These calculated values have been blurred a little, so none is exact

crystal, symmetry, case, theory, remark, result
bixbyite In2O3, Ia-3, Zn on In's site next to Zn on In's site, approximate HSE06, -, complex binding energy for total charge 0 1.09 eV
CaF2, Fm-3m, single La atom replacing Ca paired with La occupying one Ca site at nearest-neighbour distance, approximate HSE06, -, transition level above valence band (+1/0) 8.28 eV
wurtzite GaN, P63mc, complex of Cd on the Ga site and a Ga vacancy, approximate HSE06, Cd_Ga–v_Ga can rearrange into a lower defect, association energy for Cd_Ga(-1) + v_Ga(-1) → Cd_Ga–v_Ga(-2) -0.06 eV
zinc-blende GaSb, -, vacancy on the Ga sublattice directly beside one Te atom in place of a host Sb atom, approximate HSE06, -, location of ε(0/-1) above the valence band edge -0.2 eV
monoclinic ZrO2, -, complex of N in place of one O atom and substitutional Y on the Zr sublattice, approximate HSE06, -, transition level for +1/-2 relative to the VBM 2.16 eV
α-Ge, -, As on Ge's site next to P on Ge's site, approximate HSE06, -, +1/0 level relative to the VBM 0.64 eV
monoclinic HfO2, -, W on interstitial sites carrying total charge +2, approximate r2SCAN, "The program warned of excitonic_instability at the lowest form or on the highest hop, so an electronic state may not be the lowest; At the highest saddle the closed shell isn't the lowest electronic state; If the spin changes on the way, to 2 unpaired electrons, the barrier in r2SCAN could be as low as 2.65 eV; If the spin changes on the way, to 2 unpaired electrons, the barrier in HSE06 could be as low as 2.78 eV", rate-limiting migration barrier (along [1 0 1]) 3.06 eV
zinc-blende GaAs, F-43m, Si atom occupying a Ga site paired with a Sn atom occupying a Ga site, approximate HSE06, at or just beyond a band edge in HSE06, "+2/+1 level, VBM-referenced 1.58 eV"
quartz (SiO2), P3221, Al on Si's site next to a vacancy of O, approximate HSE06, -, association energy for Al_Si(-1) + v_O(0) → Al_Si–v_O(-1) 0.06 eV
Si2N2O, Cmc21, substitutional aluminum on the silicon sublattice paired with nitrogen in place of one oxygen atom, approximate HSE06, -, "binding energy, neutral complex from neutral partners 0.1 eV"
InGaZnO4, P2/m, "single Sn atom replacing In adjacent to Sn at a site normally held by Ga, an ordered alloy", approximate HSE06, -, binding energy of the neutral pair -0.73 eV
GeO2, -, "C on the O site paired with a O vacancy in charge state -2, α-quartz", approximate r2SCAN, -, long-range migration barrier (along [0 0 1]) 2.7 eV
corundum (Al2O3), -, Cl_O-Si_Al pair, approximate HSE06, Cl_O–Si_Al(-2) has rearranged away from the named sites; the host may rearrange around Cl_O–Si_Al(-2); the host may rearrange around Cl_O(-1), "energy lowering upon pairing, Cl_O(-1) + Si_Al(-1) → Cl_O–Si_Al(-2) 2.35 eV"
wurtzite AlN, P63mc, cadmium substituting for aluminum, approximate HSE06, -, +1/0 level relative to the VBM 0.68 eV
2H-MoS2, P63/mmc, Cl on the S site next to a H atom at an interstitial site, approximate HSE06, -, complex binding energy for total charge 0 0.77 eV
β-Si3N4, -, Mg replacing a Si atom next to substitutional Si on the N sublattice, approximate HSE06, -, binding energy for Mg_Si(-1) + Si_N(+1) → Mg_Si–Si_N(0) 2.99 eV